Surrogate-model predictions

When a complex of Ni replacing an Y atom and Sc replacing an Y atom in bixbyite Y2O3 is calculated with ML-estimated HSE06, the stabilization energy of the pair in Ni_Y(-2) + Sc_Y(0) → Ni_Y–Sc_Y(-2) is 0.15 eV.

When C on O's site next to Re on Hf's site in monoclinic HfO2 is calculated with estimated HSE06, the pair binding energy (C_O(+4) + Re_Hf(+1) → C_O–Re_Hf(+5)) is -0.19 eV.